All values below are estimates from a machine-learned model of what the named method would give, not calculations or measurements. Some random noise has been added.

The ML-estimated HSE06 number for the defect-defect binding energy of substitutional Re on the Al site and an interstitial Zn atom on neighbouring sites in Al2O3 (R-3c) (remark: all defects neutral) is 1.4 eV.
Question: For the interface between Ir(111) and delafossite-type PtCoO2(01-12) containing an amount of N equivalent to 1/4 ML (remark: this method has passed no lab check, and failed one on pairs that react), what is the relaxed separation work in ML-estimated r2SCAN+rVV10? Answer: 1.60 J/m².
Estimated pair binding energy (neutral charge states, negative if unbound) for interstitial W and Ge occupying one Ca site in adjacent positions in the CaF2 lattice (ML-estimated HSE06): 1.79 eV.
The table lists the ML-estimated r2SCAN+rVV10 interfacial work of separation for an overlayer of Al(111) on rock salt-type HfC(110) with S at 1/4 monolayer coverage at the buried interface (remark: this method has passed no lab check, and failed one on pairs that react) as 2.7 J/m².
With the ML-estimated HSE06 functional, the neutral-state binding energy for interstitial Al adjacent to a single Zn interstitial in bulk 2H-WS2 works out to 0.7 eV.
Here the binding energy of the added interstitial for the Au_i defect added to a vacancy with two B on neighbouring lattice sites in Si (Fd-3m) (remark: all defects neutral) is given by ML-estimated HSE06 as about 5.31 eV.
Based on ML-estimated HSE06, the association energy (energy released on pairing, with all species neutral) for one Zn atom in an interstitial position immediately neighbouring the Pd interstitial in Ge is estimated at 1.23 eV.
For the Se_O substitutional defect paired with one Si atom in place of a host O atom at nearest-neighbour distance in Al2O3 (C2/m), the pair binding energy (neutral charge states, negative if unbound) at the ML-estimated HSE06 level of theory is -0.76 eV.
Applied to a layer of Sb(0001) on a substrate of K2NiF4-type Sr2TiO4(001) with 1.3e15 S atoms per square centimetre sandwiched between them (remark: this method failed a lab check: a work of adhesion's change between two substrates), ML-estimated r2SCAN+rVV10 gives the work of separation (relaxed, with the impurity staying on whichever surface gives the lower energy) as about 0.23 J/m².
Question: For a single O interstitial directly beside the Cl-on-O substitution in La2O3, what is the pair binding energy (energy of the isolated neutral defects minus that of the neutral pair) in ML-estimated HSE06? Answer: 2.9 eV.
We report the ML-estimated HSE06 pair binding strength (energy by which the neutral pair lies below its separate neutral constituents) for SiGe (F-43m) containing a single vanadium interstitial and Sb substituting for Ge as nearest neighbours as 0.9 eV.
Next is an overlayer of In(101) on C40-type NbSi2(0001) with 11.4 atoms of B per square nanometre at the buried interface (remark: not checked against measurements), where ML-estimated r2SCAN puts the relaxed work of adhesion at 1.16 J/m².
ML-estimated HSE06 total complex binding energy (summed formation energies of the neutral constituents minus that of the neutral cluster) for a dopant-vacancy complex of composition Si2AsV in germanium: 1.1 eV.
Turning to the 1NN complex of a single Hf interstitial with As on the Zn sublattice in ZnSe, the ML-estimated HSE06 defect-pair binding energy (all species neutral, positive for attraction) amounts to 3.17 eV.
For reference, the ML-estimated HSE06 pair stabilization energy (energy saved by combining two neutral defects into a neutral complex) for Sn on the Si sublattice in the first coordination shell of the Fe_i defect in α-quartz SiO2 is 1.3 eV.
Going by ML-estimated r2SCAN, the segregation energy (minimum dopant energy over interface sites minus its energy within the semiconductor) for the W_i defect where Sc meets SiGe(001) (remark: an idealized interface) should be -1.58 eV.
In this work, the relaxed interfacial work of separation for Al(111) bonded to B-ended aluminium diboride-type TaB2(0001) with Mg at 0.56 monolayer coverage in between (remark: this method has passed no lab check, and failed one on pairs that react) at the ML-estimated r2SCAN+rVV10 level is about 2.1 J/m².
Within ML-estimated r2SCAN, the segregation energy (dopant energy at the best interface site minus that inside the semiconductor) for Sb substituting for Si at the buried interface of NiGe (MnP type)-covered SiGe(110) (remark: an idealized interface) comes to -1.28 eV.
